Learned estimates of DFT results for possibly hypothetical materials (not simulated directly).

ML-r2SCAN+rVV10 with HSE06 band edges run on lead(001)/rock salt-type sodium chloride (001) finished: electron barrier = 2.87 eV
ML-r2SCAN+rVV10 with HSE06 band edges run on cubic cadmium telluride (100)/hexagonal gallium nitride (10-10) interface finished: valence offset (film less substrate) = 1.15 eV
ML-r2SCAN+rVV10 run on amorphous As87K13 oxide (remark: a learned potential made the glass) finished: formation energy = -1.51 eV/atom
an ML model of a dielectric-dependent hybrid with spin–orbit coupling run on β-Al0.5In0.25Ga1.25O3/β-(AlxGa1−x)2O3 (x = 0.625) heterojunction grown on β-Ga2O3(001) (remark: this method failed a lab check) finished: hole barrier from the first layer into the second = 0.25 eV
ML-HSE06 with spin–orbit coupling run on In0.0625Al0.1875Ga0.75Sb/cadmium telluride heterojunction grown on GaSb(001) (remark: this method failed a lab check) finished: hole barrier from the first layer into the second = 0.47 eV
ML-r2SCAN run on SrGeN2(021) (Cmce), from the bulk band edges finished: ionization potential = 3.84 eV
ML-r2SCAN+rVV10 with HSE06 band edges run on Fm-3m PbSe(100) on Aea2 Si2CN4(100) finished: valence offset (film less substrate) = 2.06 eV
ML-r2SCAN+rVV10 run on amorphous La77Ti8Si12O3 at 2.024 g/cm³ (remark: a learned potential made the glass) finished: Young's modulus = 35.2 GPa
ML-r2SCAN+rVV10 run on cubic rubidium auride (110)/perovskite yttrium scandate (100) interface (remark: this method failed a lab check) finished: work of separation = 0.76 J/m²
ML-r2SCAN+rVV10 run on W2MoSe6 (P3m1), temperature: 300 finished: mean lattice thermal conductivity with one isotope of each element at 300 K by the Boltzmann equation in r2SCAN = 40 W/(m K)
ML-r2SCAN run on Na4Li6Se5S15 (Pm) finished: energy of formation = -0.76 eV per atom
ML-r2SCAN+rVV10 run on C12H8Cl2N2O2 (P21/c) finished: mean electron mass = 5.1 electron masses